Estimated by a model fitted to DFT

Formula, Case, Method, Remark, Position of the +3/+2 level above the VBM [eV]
"crystalline InGaZnO4, with Ga and Zn ordered in rows", nearest-neighbour pair of the As-on-In substitution and substitutional W on the In site, ML-predicted HSE06, shallow levels aren't counted, 2.19